Machine-learning estimates, not calculations

At the estimated r²SCAN+rVV10 level, Pm-3m TiIr3(111) on R-3m TlBiTe2(0001) (remark: this method failed a lab check: work of separation) shows a work of separation (WoS) of 0.9 J/m². According to estimated r²SCAN+rVV10, I41/amd YSi2(101) on Pnma Sr2Si(001) (remark: this method failed a lab check: work of separation) has a work of separation (WoS) of 1.2 J/m². According to estimated r²SCAN+rVV10, P63/mmc TaS2(0001) on Cmc21 Ag5SbS4(110) (remark: this method failed a lab check: work of separation) has a work of separation (WoS) of 0.3 J/m². At the estimated r²SCAN+rVV10 level, P63/mmc La(0001) on I-42d AgGaS2(101) (remark: this method failed a lab check: work of separation) shows a work of separation (WoS) of 2.2 J/m². According to estimated r²SCAN+rVV10, I4/mmm NbGa3(112) on P63/m Nb3Te4(10-10) has a work of separation (WoS) of 1.5 J/m². At the estimated r²SCAN+rVV10 level, P63/mcm Ti5Si3(0001) on P63/m Ti3Se4(10-10) shows a work of separation (WoS) of 2.1 J/m². At the estimated r²SCAN+rVV10 level, the Sc₅Si₃(0001)/Sb(0001) interface shows a work of separation (WoS) of 1.8 J/m². According to estimated r²SCAN+rVV10, Im-3m Fe(110) on Pm-3m KHgF3(100) (remark: this method failed a lab check: work of separation) has a work of separation (WoS) of 2.5 J/m².